Machine-learning estimates:

Rb2CaH4 (space group I4/mmm) / ML-hybrid DFT (HSE06) / predicted band gap 4.49 eV
(1 0 0) Cs₂Ba₃Ti₄O₁₁F₂ surface (space group Fmm2) / ML-r²SCAN+rVV10 / ionization energy 2.67 eV
C2/c Y2SiO5(10-1) on Fm-3m CaO(100) / ML-r²SCAN+rVV10 with HSE06 band edges / valence offset (film less substrate) -1.27 eV
KInSb (space group C2/m) / ML-hybrid DFT (HSE06) / electronic permittivity 9.8
SnTe₂ bilayer / ML-r²SCAN+rVV10 (remark: this method failed a lab check) / work of separation 0.323 J/m²
Hf₅Sb₉As₃ (space group P2₁) / ML-DFT (r2SCAN) / phonon-limited resistivity at 300 K 50 μΩ cm
(3 0 1) Mg₃Au₂ surface (space group I4/mmm) / ML-DFT (r2SCAN) / work function 3.92 eV
monolayer MoSSe (S side down) in contact with Y(0001) / ML-r²SCAN+rVV10 / unrelaxed work of separation 2.52 J/m²
Fe₁₁O₁₆ (space group P6₃mc) / ML-DFT (r2SCAN) / energy of formation -1.63 eV/atom
NaNi₆Ge₄ (space group R3̄m) / ML-DFT (r2SCAN) / energy of formation -0.20 eV/atom
NbCr₂ deposited on Si(001) / ML-DFT (r2SCAN) / interface energy 0.51 J/m²
V(110) on NaTaO₃(001) / ML-r²SCAN+rVV10 (remark: this method failed a lab check) / work of separation 2.56 J/m²
P₃Si₁₃ (space group P1), zinc substituting for phosphorus (Zn_P) / an ML model of the study of a defect (r²SCAN, against HSE06's band edges) (remark: further charges may be stable) / defect's formation energy in mid-gap, under the growth that favours it 1.61 eV
La₄MoS₂O₄ (space group C2/m) / ML-DFT (r2SCAN) / electronic permittivity by r2SCAN 7.63
CdSe (space group F4̄3m), bromine substituting for selenium (Br_Se) / ML-r²SCAN+rVV10 with HSE06 band edges (remark: further charges may be stable) / transition level above valence band (+1/0) 1.49 eV
Ca₇H₇Pb₂O₈Pr (space group P1̄) / ML-r²SCAN+rVV10 / bulk modulus 59 GPa